monoclinic Bi7 Cu16 Nb1 O32 (C2)
functional: ML-r2SCAN+U
mean electron mass: 2.9 m_e

C10H5Cl2NO2 (P-1)
functional: ML-r2SCAN+rVV10
mean electron mass: 6.3 m_e

tetragonal ordered CdSe0.8S0.2 (I-4m2)
functional: ML-r2SCAN+rVV10
mean electron mass: 0.115 m_e

rhombohedral K1 Np3 O12 Rb4 (R3)
functional: ML-r²SCAN
mean electron mass: 5.9 m_e

monoclinic Au2 Cs3 Rb1 Sb2 (Pm)
functional: ML-r2SCAN+rVV10
mean electron mass: 0.41 m_e

monoclinic C15H16ISO3 (P21)
functional: ML-r2SCAN+rVV10
mean electron mass: 8.4 m_e

LaBiO3 (C2/m)
functional: ML-r²SCAN
mean electron mass: 0.89 m_e

Ti13Ge2O30 (Pmmm)
functional: ML-r2SCAN, without spin-orbit coupling, over all directions
mean electron mass: 1.32 m_e

monoclinic Br8 Ca2 F8 Rh1 S1 (Cc)
functional: ML-r²SCAN
mean electron mass: 11.2 m_e

monoclinic Bi11 F36 Ni1 (C2)
functional: ML-r²SCAN
mean electron mass: 24.4 m_e

trigonal Se1 Tl2 (P31m)
functional: ML-r2SCAN+rVV10
mean electron mass: 0.35 m_e

C7H2ClF3O2 (P-1)
functional: ML-r2SCAN+rVV10
mean electron mass: 5.4 m_e